Learned estimates of DFT results:

Compound & Symmetry & Method & gap to the next-higher conduction band in the same spin channel [eV] \\
\hline
VLiF$_{6}$ & #2 & ML-r²SCAN & 0.02 \\
MnLiCsO$_{3}$ & #63 & ML-r2SCAN+U & 0.16 \\
CrBaNaF$_{6}$ & #14 & ML-r2SCAN+U & 0.00 \\
UGd$_{2}$Li$_{6}$N$_{6}$ & #162 & ML-r²SCAN & 0.04 \\
FeNp$_{2}$Mg$_{2}$Br$_{10}$Cl$_{2}$ & #2 & ML-r2SCAN+U & 0.03 \\
VCdNaCl$_{6}$ & #5 & ML-r2SCAN+U+rVV10 & 1.22 \\
La$_{2}$UTl$_{2}$S$_{6}$ & #12 & ML-r2SCAN+rVV10 & 0.08 \\
CrAsIrO$_{6}$ & #102 & ML-r2SCAN+U & 0.04 \\